Au₅Sn deposited on AlN(0001̄)
functional: ML-DFT (r2SCAN)
interface energy: 1.33 J/m²

PdGa deposited on AlGaAs₂(001)
functional: ML-DFT (r2SCAN)
interface energy: 1.03 J/m²

ZrVSi deposited on InGaP₂(110)
functional: ML-DFT (r2SCAN)
interface energy: -0.04 J/m²

ScIr deposited on InAlAs₂(001)
functional: ML-DFT (r2SCAN)
interface energy: 0.51 J/m²